Properties predicted by machine learning for known or invented materials (not first-principles results).

- Ca₃AsP (space group C2/m): ML-HSE06 estimated band gap 1.7 eV
- Sc₄Sn₃O₁₂ (space group P-1): ML-HSE06 estimated band gap 4.9 eV
- K₃Sr₆P₂PtCl₇ (space group P-1): ML-HSE06 estimated band gap 2.2 eV
- Sm₃LuO₆ (space group R-3): ML-HSE06 (remark: 4f levels left out) estimated band gap 5.5 eV
- CuTaO₃ (space group R-3c): ML-HSE06 estimated band gap 2.0 eV
- C12H8Br2TeN4 (space group P21/c): ML-HSE06 estimated band gap 2.5 eV
- CaPtW₃O₁₂ (space group R-3): ML-HSE06 estimated band gap 4.0 eV
- Fr₂KMg₂H₇ (space group I4/mmm): ML-HSE06 estimated band gap 3.9 eV
- CaCr₂(PO₄)₂ (space group P-1): ML-HSE06 estimated band gap 3.8 eV
- Tl₂Ag₂ZrSe₄ (space group C2/m): ML-HSE06 estimated band gap 0.9 eV
- NaZnInTe₃ (space group Fddd): ML-G0W0 with spin-orbit coupling estimated band gap 1.9 eV
- Ba₈W₇C₂₄Te (space group P1): ML-HSE06 estimated band gap 0.0 eV